- CdS0.375Se0.5625Te0.0625/GaSb on CdTe(001): ML-HSE06+SOC (remark: this method failed a lab check) valence-band offset (CdS0.375Se0.5625Te0.0625 minus GaSb) -1.25 eV
- YAgAl [Pnma], Ag and Al on each other's sites, charge: 0: ML-r²SCAN E_f (close antisite pair) 0.26 eV
- VN(100) on SrMg2Sb2(0001): ML-r2SCAN+rVV10 (remark: this method failed a lab check) work per unit area to separate the interface into two free surfaces 0.91 J m-2
- Ga6Ba2O11 [Pnnm, #58], K replacing Ba, at the chemical potential limit most favorable to the defect: ML-r2SCAN with HSE06 band edges (remark: further charges may be stable) formation energy (EF = Eg/2) 0.22 eV
- amorphous Al0.9Ta0.1Se1.6 on InGaSb2: ML-r2SCAN with hybrid band edges (remark: a learned potential made the glass; this method failed a lab check) conduction band offset (CBO, Al0.9Ta0.1Se1.6 minus InGaSb2) 2.19 eV
- Al0.6875Ga0.3125As0.375P0.625/In0.375Al0.625As0.5P0.5 interface on GaAs(001): ML-HSE06+SOC (remark: this method failed a lab check) valence-band offset (Al0.6875Ga0.3125As0.375P0.625 minus In0.375Al0.625As0.5P0.5) -0.07 eV
- non-crystalline Hf0.82Al0.11Mg0.07O1.058N0.545: ML-r2SCAN with HSE06's shift (remark: a learned potential made the glass; this method failed a lab check) predicted optical band gap Eg from the Tauc plot 3.65 eV
- Au3Zn2 [P4/m, #83]: ML-r²SCAN bulk modulus B0 135 GPa